Predictions of a model fitted to DFT for materials that may not exist.

When amorphous Al52La32Ta16 oxide is calculated with ML-DFT-r2SCAN (remark: a learned potential made the glass), the energy of formation per atom is -3.33 eV/atom.
When Ta2O5-SiO2-TiO2-Y2O3 glass (26.5 mol% Ta2O5, 18.5 mol% TiO2 and 6 mol% Y2O3, balance SiO2) is calculated with ML-DFT-r2SCAN (remark: a learned potential made the glass), the energy of formation per atom is -3.01 eV/atom.
We ran ML-r2SCAN+D3 on Te59Se23Si12Ga6 glass (remark: a learned potential made the glass) and found that its energy of formation per atom is -0.09 eV/atom.
When Si0.71Ta0.19Sc0.1O1.84N0.14 glass is calculated with ML-DFT-r2SCAN (remark: a learned potential made the glass), the energy of formation per atom is -2.82 eV/atom.
We ran ML-DFT-r2SCAN on amorphous Si93Sc7 oxynitride with 30% N (remark: a learned potential made the glass) and found that its energy of formation per atom is -2.30 eV/atom.
We ran ML-DFT-r2SCAN on non-crystalline Al₀.₄₆Si₀.₃₇Ta₀.₁₇O₀.₉₈₆N₀.₅₇₉ (remark: a learned potential made the glass) and found that its energy of formation per atom is -2.24 eV/atom.
When S42Sb25Ga19Si14 glass is calculated with ML-r2SCAN+D3 (remark: a learned potential made the glass), the energy of formation per atom is -0.40 eV/atom.
When amorphous Si65Sr35 oxynitride with 28% N is calculated with ML-DFT-r2SCAN (remark: a learned potential made the glass), the energy of formation per atom is -2.52 eV/atom.
We ran ML-r2SCAN+D3 on S86As7Si7 glass (remark: a learned potential made the glass) and found that its energy of formation per atom is -0.11 eV/atom.
When S68Sb16Si16 glass is calculated with ML-r2SCAN+D3 (remark: a learned potential made the glass), the energy of formation per atom is -0.39 eV/atom.
We ran ML-DFT-r2SCAN on Y0.48Ge0.47Sc0.05O1.33N0.27 glass (remark: a learned potential made the glass) and found that its energy of formation per atom is -2.65 eV/atom.
We ran ML-r2SCAN+D3 on Se54Ga41S5 glass (remark: a learned potential made the glass) and found that its energy of formation per atom is -0.63 eV/atom.
We ran ML-r2SCAN+D3 on amorphous As34Ga8S30Se28 (remark: a learned potential made the glass) and found that its energy of formation per atom is -0.14 eV/atom.
We ran ML-r2SCAN+D3 on amorphous As18Sb24Te45Si13 (remark: a learned potential made the glass) and found that its energy of formation per atom is 0.03 eV/atom.
When Te62As26Ge12 glass is calculated with ML-r2SCAN+D3 (remark: a learned potential made the glass), the energy of formation per atom is 0.10 eV/atom.
We ran ML-r2SCAN+D3 on Se44Ge29Sb17Si10 glass (remark: a learned potential made the glass) and found that its energy of formation per atom is -0.12 eV/atom.